Wherever a method is named below, the value is a machine-learned estimate of what it would give, not a calculation or measurement. Some random noise has been added.

Note that the ML-r2SCAN interfacial segregation energy for a single Al atom replacing Si at the plane of contact between NiSi and SiGe(110) (remark: an idealized interface) is -0.61 eV.
System: the interface between Ni(001) and SrO-ended cubic perovskite-type SrTiO3(001) containing 1/4 ML of H (remark: this method failed a lab check: a work of adhesion's change between two substrates); functional: ML-r2SCAN+rVV10; relaxed separation energy per unit area: 0.92 J/m2.
Result for N at an interstitial site at the Pt3Ga (relaxed from COD 1523390)/Si(001) interface (remark: an idealized interface), ML-r2SCAN level, segregation energy (dopant energy at the best interface site minus that inside the semiconductor): -1.6 eV.
The ML-HSE06 prediction for the neutral binding energy (referenced to the two isolated neutral defects, positive if pairing is favoured) of SiGe containing one Ag atom in an interstitial position and a single Bi atom replacing Si as nearest neighbours is about 0.2 eV.
With the ML-HSE06 functional, the pair binding energy (neutral charge states, negative if unbound) for the 1NN complex of the Ge_Mg substitutional defect with an extra Sc atom between lattice sites in rock-salt MgO works out to about 4.7 eV.
